Estimates from a network trained on simulations for materials that may not exist.

Ag4Hg3Sn2S9 (P1)
functional: ML-r²SCAN
r2SCAN electronic dielectric constant: 7.81

Li4Ni3Sn5O16 (P1, No. 1)
functional: ML-HSE06
clamped-ion dielectric permittivity ε(∞): 4.33

Rb5TbO4 (Pmmn, No. 59)
functional: ML-r2SCANh
clamped-ion dielectric permittivity ε(∞): 2.74

CaFeSiO4 (Pnma, No. 62)
functional: ML-HSE06
clamped-ion dielectric permittivity ε(∞): 3.07

SmMoO3 (Cmcm, No. 63)
functional: ML-HSE06, on the structure from r2SCAN+U
clamped-ion dielectric permittivity ε(∞): 5.33

La2Y2Cu2ZrO10 (P2_1/c, No. 14)
functional: ML-HSE06, on the structure from r2SCAN+U
clamped-ion dielectric permittivity ε(∞): 4.47

monazite CePO4
functional: ML-HSE06
clamped-ion dielectric permittivity ε(∞): 3.25

CoSiF6 (R-3, No. 148)
functional: ML-HSE06
clamped-ion dielectric permittivity ε(∞): 2.09

Sc2Zr8O19 (P-4m2, No. 115)
functional: ML-HSE06
clamped-ion dielectric permittivity ε(∞): 4.69

Be5NiO6 (C2/m)
functional: ML-HSE06, on the structure from r2SCAN
clamped-ion dielectric permittivity ε(∞): 3.26

Ag2S5 (Pnma, No. 62)
functional: ML-r²SCAN
r2SCAN electronic dielectric constant: 6.96

Cd4MgS5 (R3m)
functional: ML-r²SCAN
clamped-ion dielectric permittivity ε(∞): 5.06

Ba4PoO6 (R-3c, No. 167)
functional: ML-r²SCAN
r2SCAN electronic dielectric constant: 4.47

CaGa2O4 (C222_1, No. 20)
functional: ML-r2SCAN+U and HSE06
clamped-ion dielectric permittivity ε(∞): 3.14

AgFeN4H4 (P-1, No. 2)
functional: ML-HSE06
clamped-ion dielectric permittivity ε(∞): 4.35

K2MgSnTeSeO2 (P1, No. 1)
functional: ML-r2SCANh
clamped-ion dielectric permittivity ε(∞): 3.76

TbInF4 (Cm)
functional: ML-r²SCAN
r2SCAN electronic dielectric constant: 3.22

SrLa2MnO6 (P-3m1, No. 164)
functional: ML-HSE06, on the structure from r2SCAN+U
clamped-ion dielectric permittivity ε(∞): 4.65

CdTeO3 (Pnma)
functional: ML-HSE06, on the structure from r2SCAN+U
clamped-ion dielectric permittivity ε(∞): 4.28

K2CaLaPuTeS4 (P2/m)
functional: ML-r²SCAN
r2SCAN electronic dielectric constant: 5.06

V2Zn8Cd2GaSiTe14 (I-42m, No. 121)
functional: ML-HSE06
clamped-ion dielectric permittivity ε(∞): 8.4

CaTiO3 (R-3, No. 148)
functional: ML-PBEsol+U
clamped-ion dielectric permittivity ε(∞): 4.60

Li2Mg9Zn3Ni2O16 (P-1)
functional: ML-HSE06
clamped-ion dielectric permittivity ε(∞): 3.97

As2Te3 (C2/m, No. 12)
functional: ML-r2SCAN and r2SCAN+rVV10
clamped-ion dielectric permittivity ε(∞): 26.7